Machine-learning estimates, not calculations

HfO₂ [Pca2₁], V_O-Mnᵢ complex by ML-predicted HSE06 (remark: shallow levels aren't counted) → transition level above valence band (-4/-5) 5.98 eV
monoclinic ZrO₂ [P2₁/c], complex of substitutional Se on the O site and vanadium at an interstitial site by estimated HSE06 (remark: shallow levels aren't counted) → transition level above valence band (+2/+1) 3.14 eV
4H-SiC, I_Si-Feᵢ complex by ML-predicted HSE06 (remark: shallow levels aren't counted) → transition level above valence band (+1/0) 2.08 eV
sapphire (Al₂O₃), C_O-Sn_Al complex by ML-predicted HSE06 (remark: shallow levels aren't counted) → transition level above valence band (+1/0) 2.84 eV
ordered Hf₀.₅Zr₀.₅O₂ [Pc], C_O-Ta_Zr complex, ordered arrangement of the alloy atoms by surrogate HSE06 (remark: shallow levels aren't counted) → transition level above valence band (+7/+5) 2.32 eV
Si, Au_Si-Pt_Si complex by ML-estimated HSE06 (remark: shallow levels aren't counted) → transition level above valence band (+1/0) 0.31 eV
GaN, Br_N-C_N complex by ML-predicted HSE06 (remark: shallow levels aren't counted) → transition level above valence band (+2/+1) 0.09 eV
monoclinic Ga₂O₃, Lu_Ga-P_O complex by ML-estimated HSE06 (remark: shallow levels aren't counted) → transition level above valence band (+3/+1) 1.91 eV